These calculated values have been blurred a little, so none is exact

approximate HSE06 predicts that a single H interstitial in the first coordination shell of O substituting for As in cubic AlAs has a binding energy with pair and constituents neutral of 3.04 eV. approximate HSE06 predicts that the nearest-neighbour configuration of a single Si vacancy and the Sb-on-Si substitution in diamond cubic Si has a depth of the -1/-2 level below the CBM of 0.49 eV.